Properties predicted by machine learning for materials that may not exist (not calculations):

[ML-r²SCAN] HfZr2SiO8 [Fddd] (remark: without LO-TO splitting): maximum zone-center phonon frequency (no LO-TO splitting) = 908 cm-1
[an ML model of the study of adsorption in HSE06 (starting from r²SCAN+rVV10's structures)] NiMo2Pd2 [P63cm], (21-30) surface: E_ads(H) from HSE06 = -0.86 eV
[ML-DD-RSH-CAM] Pm2TeS2 [I41md], Fe on the Te site (Fe_Te) (remark: further charges may be stable; 4f levels left out): E(0/−) - E_VBM = 1.75 eV
[ML-r²SCAN+rVV10] silver gallium sulfide (AgGaS2) [I-42d], (110)-oriented surface: ionization energy = 6.24 eV
[ML-r²SCAN+rVV10] non-crystalline Si–Al–Y–O (17.5 at.% Si, 12.8 at.% Al, 6.2 at.% Y and 63.5 at.% O) (remark: a learned potential made the glass): Young's modulus = 92 GPa
[ML-r²SCAN+rVV10 with HSE06 band edges] InGaSb2(112) [zincblende (110)]/Ge(110): VBO (film relative to the substrate) = -0.17 eV
[ML-r²SCAN+rVV10] Rh(111) on WO2(100) (tugarinovite structure) (remark: this method failed a lab check): interfacial work of separation = 2.28 J/m2
[ML-r²SCAN] In [I4/mmm], dilute Rh solute: solution energy relative to the elemental solute = -0.12 eV
[ML-r²SCAN+rVV10] BaAg2SiSe3S [P21] (remark: without LO-TO splitting): maximum zone-center phonon frequency (no LO-TO splitting) = 504 cm-1
[ML-HSE] LiC2O2 [C2/m], H on O's site (remark: further charges may be stable): E(0/−) - E_VBM = 2.60 eV
[ML-r²SCAN] La7Ni2Hf [P4/mbm]: bulk resistivity at room temperature = 243 micro-ohm cm
[ML-r²SCAN] GdAg3Te3 [R-3]: bulk modulus K = 39.5 GPa
[ML-r²SCAN+rVV10] non-crystalline Hf–Ta–Sr–O (18.6 at.% Hf, 10.8 at.% Ta, 3.3 at.% Sr and 67.4 at.% O) (remark: a learned potential made the glass): gravimetric density = 8.44 g/cm^3
[ML-r²SCAN] Sr3Si13Ge2Rh4W4 [Pm-3n], Si and Sr on each other's sites, charge: 0: site-exchange energy for two neighboring atoms = 3.03 eV
[ML-r²SCAN] stack with a mixed oxide of technetium (75%) and tellurium (25%) between amorphous SiO2 and amorphous HfO2 (remark: a learned potential made the glass; this method failed a lab check; the HfO2 is largely crystalline): threshold-voltage change (ΔV_TH) = -0.336 V
[ML-r²SCAN] Zr2Rh/GaN(10-10) contact: interfacial energy = -0.74 J/m2
[ML-r²SCAN] amorphous SiO2/HfO2 with an oxide layer of 50% La and 50% Sr (remark: a learned potential made the glass; this method failed a lab check; the HfO2 is largely crystalline): threshold-voltage change (ΔV_TH) = -0.957 V
[ML-r²SCAN with HSE06 band edges] La3Sc3Ge2Au2S14 [P4/mmm], La-site vacancy (V_La) (remark: further charges may be stable): E(+/0) - E_VBM = 0.45 eV
[ML-r²SCAN] NaScO2 [P4/m]: static relative permittivity = 14.7
[ML-HSE06 on a learned potential's paths] magnesium orthosilicate (Mg2SiO4) [P4322], interstitial Mg (Mg_i) diffusion, ion charge: 2, path: the easiest: migration energy ΔE_m = 0.50 eV
[ML-r²SCAN+rVV10 with HSE06 band edges] Pm-3m CsBr(110) on I-42d MgGeP2(110): VBO (film relative to the substrate) = -2.09 eV
[ML-r²SCAN+rVV10 on a learned potential's paths] LaInTe2 [I41/amd], Te migration by the vacancy mechanism, charge: -2, path: the easiest: migration energy ΔE_m = 1.08 eV
[ML-r²SCAN+U+rVV10] NiTeO4 [P2/m]: m_e* = 0.39 m_e
[ML-r²SCAN+rVV10 with HSE06 band edges] CaCN2(01-12)/CuInS2(101), coincidence cell 2: VBO (film relative to the substrate) = -1.07 eV